{"formula": "tetragonal ZrSiSe(001) on top of orthorhombic Ca3SiO(100)", "xc": "ML-r²SCAN+rVV10 with HSE06 band edges", "remark": "this method failed a lab check", "electron barrier [eV]": 0.94}
{"formula": "cubic TiC(100) on top of 4H SiC(10-10)", "xc": "ML-r²SCAN+rVV10 with HSE06 band edges", "remark": "this method failed a lab check", "electron barrier [eV]": 1.56}
{"formula": "α2-Ti3Al(10-10) on top of orthorhombic AlTaO4(010)", "xc": "ML-r²SCAN+rVV10 with HSE06 band edges", "remark": "this method failed a lab check", "electron barrier [eV]": 0.58}
{"formula": "rhombohedral Bi3Se4(0001) on top of orthorhombic LaScO3(001)", "xc": "ML-r²SCAN+rVV10 with HSE06 band edges", "remark": "this method failed a lab check", "electron barrier [eV]": 3.80}
{"formula": "fcc Ag(111) on top of rhombohedral KPrTe2(0001), fit 3", "xc": "ML-r²SCAN+rVV10 with HSE06 band edges", "remark": "this method failed a lab check; 4f levels left out", "electron barrier [eV]": 1.73}
{"formula": "cubic ErSb(100) on top of rhombohedral InF3(01-12)", "xc": "ML-r²SCAN+rVV10 with HSE06 band edges", "remark": "this method failed a lab check; 4f levels left out", "electron barrier [eV]": 0.29}
{"formula": "cubic YB6(110) on top of Ba2Sn(001) (Pnma)", "xc": "ML-r²SCAN+rVV10 with HSE06 band edges", "remark": "this method failed a lab check", "electron barrier [eV]": 0.38}
{"formula": "α-Ga(111) on top of sulvanite-type Cu3VSe4(110), fit 2", "xc": "ML-r²SCAN+rVV10 with HSE06 band edges", "remark": "this method failed a lab check", "electron barrier [eV]": 0.79}
{"formula": "fcc Pt(110) on top of tetragonal SrAu2O4(110)", "xc": "ML-r²SCAN+rVV10 with HSE06 band edges", "remark": "this method failed a lab check", "electron barrier [eV]": 1.44}
{"formula": "Cmcm Y3Ge4(001) on R-3m RbTbS2(10-14)", "xc": "ML-r²SCAN+rVV10 with HSE06 band edges", "remark": "this method failed a lab check; 4f levels left out", "electron barrier [eV]": 0.56}
{"formula": "bcc Mo(100) on top of orthorhombic InBr(110)", "xc": "ML-r²SCAN+rVV10 with HSE06 band edges", "remark": "this method failed a lab check", "electron barrier [eV]": 0.54}
{"formula": "cubic TiN(100) on top of hexagonal InGaO3(10-12)", "xc": "ML-r²SCAN+rVV10 with HSE06 band edges", "remark": "this method failed a lab check", "electron barrier [eV]": -0.33}
{"formula": "cubic Fe(110) on top of monoclinic Ga2O3(100)", "xc": "ML-r²SCAN+rVV10 with HSE06 band edges", "remark": "this method failed a lab check", "electron barrier [eV]": 0.20}
{"formula": "rhombohedral Sb(0001) on top of cubic BAs(110)", "xc": "ML-r²SCAN+rVV10 with HSE06 band edges", "remark": "this method failed a lab check", "electron barrier [eV]": 1.29}
{"formula": "antiperovskite Ti3AlN(100) on top of tetragonal Sr2TiO4(001), fit 2", "xc": "ML-r²SCAN+rVV10 with HSE06 band edges", "remark": "this method failed a lab check", "electron barrier [eV]": -0.03}
{"formula": "trigonal Ag2F(01-11) on top of tetragonal AlGaAs2(100) [zincblende (110)], fit 3", "xc": "ML-r²SCAN+rVV10 with HSE06 band edges", "remark": "this method failed a lab check", "electron barrier [eV]": 1.28}
{"formula": "hexagonal Ta3AlC2(0001) on top of tetragonal PtS(101)", "xc": "ML-r²SCAN+rVV10 with HSE06 band edges", "remark": "this method failed a lab check", "electron barrier [eV]": 0.74}
{"formula": "orthorhombic Cu2GeTe3(010) on top of hexagonal PrBr3(10-11)", "xc": "ML-r²SCAN+rVV10 with HSE06 band edges", "remark": "this method failed a lab check; 4f levels left out", "electron barrier [eV]": 1.56}
{"formula": "cubic TaC(100) on top of cubic PbTe(111)", "xc": "ML-r²SCAN+rVV10 with HSE06 band edges", "remark": "this method failed a lab check", "electron barrier [eV]": -0.39}
{"formula": "C15 HfMo2(100) on top of cubic SrS(100)", "xc": "ML-r²SCAN+rVV10 with HSE06 band edges", "remark": "this method failed a lab check", "electron barrier [eV]": 0.41}
{"formula": "hexagonal Ti(0001) on top of rhombohedral Ba2PCl(10-14)", "xc": "ML-r²SCAN+rVV10 with HSE06 band edges", "remark": "this method failed a lab check", "electron barrier [eV]": 0.05}
{"formula": "orthorhombic ScGe2(010) on top of tetragonal BiOF(001)", "xc": "ML-r²SCAN+rVV10 with HSE06 band edges", "remark": "this method failed a lab check", "electron barrier [eV]": 0.16}
{"formula": "Cmcm NbB(010) on P41212 SiO2(100)", "xc": "ML-r²SCAN+rVV10 with HSE06 band edges", "remark": "this method failed a lab check", "electron barrier [eV]": 2.89}
{"formula": "trigonal SiTe2(01-11) on top of trigonal SrGeTeO6(11-20)", "xc": "ML-r²SCAN+rVV10 with HSE06 band edges", "remark": "this method failed a lab check", "electron barrier [eV]": 1.47}
{"formula": "Pm-3n V3Ge(110) on I41/amd YPO4(100), fit 2", "xc": "ML-r²SCAN+rVV10 with HSE06 band edges", "remark": "this method failed a lab check", "electron barrier [eV]": 2.70}
{"formula": "trigonal Sb2Te(0001) on top of tetragonal Sr2TiO4(001)", "xc": "ML-r²SCAN+rVV10 with HSE06 band edges", "remark": "this method failed a lab check", "electron barrier [eV]": 2.43}
{"formula": "hexagonal LaGa2(10-11) on top of hexagonal BeO(10-10)", "xc": "ML-r²SCAN+rVV10 with HSE06 band edges", "remark": "this method failed a lab check", "electron barrier [eV]": 4.50}
{"formula": "TaN(10-11) (P-62m) on top of orthorhombic PdSe2(001)", "xc": "ML-r²SCAN+rVV10 with HSE06 band edges", "remark": "this method failed a lab check", "electron barrier [eV]": 0.34}
{"formula": "cubic NdSe(100) on top of rock-salt NiO(100)", "xc": "ML-r²SCAN+rVV10 with HSE06 band edges", "remark": "this method failed a lab check; 4f levels left out", "electron barrier [eV]": 2.15}
{"formula": "bcc W(110) on top of hexagonal GaN(10-10)", "xc": "ML-r²SCAN+rVV10 with HSE06 band edges", "remark": "this method failed a lab check", "electron barrier [eV]": 1.05}
{"formula": "bcc Cs(111) on top of cubic CdF2(111)", "xc": "ML-r²SCAN+rVV10 with HSE06 band edges", "remark": "this method failed a lab check", "electron barrier [eV]": -0.06}
{"formula": "hexagonal La(0001) on top of β-ThCl4(001)", "xc": "ML-r²SCAN+rVV10 with HSE06 band edges", "remark": "this method failed a lab check", "electron barrier [eV]": 0.47}